Q: What does ML-r2SCAN+U+rVV10 give for the (100) surface of Li2Mn2Si2S7 (space group Ama2)?
A: The surface energy per unit area is 0.46 J/m².

Q: What does ML-DFT-r2SCAN give for the (001) monoclinic Ca24Zn7PtO32 surface (space group No. 12)?
A: The surface energy per unit area is 0.80 J/m².

Q: What does ML-DFT-r2SCAN give for the (100) orthorhombic In16Al16As31P surface (space group No. 42)?
A: The surface energy per unit area is 0.73 J/m².

Task: estimate the ML-DFT-PBEsol result for the (110) tetragonal Er5BS4 surface (space group No. 87).
Answer: surface energy per unit area 1.03 J/m²

Q: What does ML-r2SCAN+rVV10 give for the (10-10) trigonal SrSnTe2 surface (space group No. 164)?
A: The surface energy per unit area is 0.44 J/m².

Task: estimate the ML-DFT-r2SCAN result for the (001) surface of Ta2WCN2 (space group Amm2).
Answer: surface energy per unit area 3.08 J/m²

Q: What does ML-DFT-r2SCAN give for the (110) monoclinic Ba2YAlO5 surface (space group No. 11)?
A: The surface energy per unit area is 1.03 J/m².

Q: What does ML-DFT-r2SCAN give for the (100) cubic SrPb15Te16 surface (space group No. 229)?
A: The surface energy per unit area is 0.22 J/m².